Estimates for ideal, clean interfaces

With surrogate r2SCAN+rVV10, we obtain for cubic SrPd2(100) grown on MAX-phase Zr2InN(0001) an interface separation energy of 3.27 J/m^2.
Calculations on orthorhombic PdSe2(001) grown on orthorhombic LaYO3(001) with surrogate r2SCAN+rVV10 yield an interface separation energy of 0.65 J/m^2.
With surrogate r2SCAN+rVV10, we obtain for B2 TiRe(110) grown on orthorhombic LaCrO3(100) (remark: this method failed a lab check: work of separation) an interface separation energy of 3.23 J/m^2.
Calculations on Heusler Co2FeSi(111) grown on cubic NiAl(110) with surrogate r2SCAN+rVV10 yield an interface separation energy of 3.83 J/m^2.
Calculations on trigonal IrGe4(10-11) grown on orthorhombic AuSn4(010) with surrogate r2SCAN+rVV10 yield an interface separation energy of 1.12 J/m^2.
With surrogate r2SCAN+rVV10, we obtain for hexagonal Hf(10-11) grown on orthorhombic LaOS(110) (remark: this method failed a lab check: work of separation) an interface separation energy of 2.6 J/m^2.
Calculations on body-centered tetragonal In(001) grown on hexagonal Hf(10-10) with surrogate r2SCAN+rVV10 yield an interface separation energy of 2.54 J/m^2.
Calculations on tetragonal MnGa(001) grown on orthorhombic CoB(210) with surrogate r2SCAN+rVV10 yield an interface separation energy of 4.16 J/m^2.
Calculations on Pnma PtSi(101) on P63/mmc Mg(0001) with surrogate r2SCAN+rVV10 yield an interface separation energy of 2.49 J/m^2.
With surrogate r2SCAN+rVV10, we obtain for tetragonal V5Si3(110) grown on rhombohedral BaTiO3(11-20) (remark: this method failed a lab check: work of separation) an interface separation energy of 2.27 J/m^2.
With surrogate r2SCAN+rVV10, we obtain for cubic LiBr(100) grown on β-In2S3(001) an interface separation energy of 0.51 J/m^2.
Calculations on Cmcm V2B3(010) on C2/m Ga2O3(100) with surrogate r2SCAN+rVV10 (remark: this method failed a lab check: work of separation) yield an interface separation energy of 2.72 J/m^2.